Estimates, from a fitted model

# ML-estimated bulk modulus [gigapascals]; ML-estimated melting temperature [K]; ML-estimated volume per atom [Å³]; ML-estimated highest phonon frequency [cm⁻¹]; ML-estimated hardness [GPa]
ordered Rb$_{0.5}$Li$_{1.5}$Se 27 1200 22.5 367 1.21
tetragonal Cr$_{0.06}$Mo$_{1.94}$N (I4$_1$/amd) 330 2100 11.76 599 13.0
Mg$_4$Si$_2$O$_7$(OH)$_2$ 100 1600 9.53 2258 7.4
hexagonal WB$_{1.9}$C$_{0.1}$ (P6$_3$/mmc) 330 2600 8.95 981 23.0
GaSi$_7$ 90 1200 19.88 501 8.2
ScW$_2$ 200 2700 18.11 328 8.7
BiSbSe$_2$O 57 960 23.2 427 1.17
LaB$_2$ 130 2200 14.05 637 11.8
Ba$_2$Ru$_2$O$_7$ 90 1600 14.24 717 6.0
VTlB 120 1600 14.16 737 5.3
cubic Fe$_{0.3}$Pt$_{0.7}$ (Fm$\bar{3}$m) 250 1700 14.41 211 2.48
Ta5O6 270 2300 11.49 589 17.6
Ce$_2$RhSn$_8$ 68 1200 25.4 198 2.37
PrMn2GaSi (I4/mmm) 90 1500 18.02 355 5.7
Cu$_{0.8}$Zn$_{1.2}$P$_2$O$_7$ 80 1200 11.05 1228 7.6
NH$_4$As$_4$O$_6$Cl 25 560 13.14 2040 1.63
Eu$_2$ZnAs$_2$ 52 1600 25.8 207 3.43
Bi$_{1.08}$Sb$_{0.92}$S$_3$ 34 930 24.7 319 1.04
Cs$_2$Na$_3$GaO$_4$ 47 1200 17.75 612 2.57
tetragonal SrFe$_2$As$_{1.84}$N$_{0.16}$Sn$_{0.015}$ (I4/mmm) 69 1500 18.62 351 3.67
YSi$_2$C$_2$ 130 2300 13.03 896 8.0
AsRu$_3$ 250 1600 13.96 285 7.1
CePtSb$_2$ 90 1700 24.5 173 3.30
orthorhombic CuBi$_2$S$_3$ (Pnma) 44 960 23.3 301 1.39
Cr$_{1.65}$Ga$_{0.35}$O$_3$ 220 2300 9.81 700 19.9
YZnO$_3$ 160 1900 12.70 652 7.9
LaMnVO$_{0.85}$F$_{0.15}$ 100 1700 16.82 461 5.3
orthorhombic DyNiB$_3$ (Pnma) 180 2000 10.55 851 18.6
CeMg$_5$Ni 48 970 22.5 292 2.50
ZrVO$_4$ 200 2200 10.71 793 12.0
hexagonal Cr$_2$Ga$_{0.9}$Al$_{0.1}$C (P6$_3$/mmc) 180 1600 11.29 677 5.3
Y$_2$BaO$_4$ 120 2400 15.62 595 7.2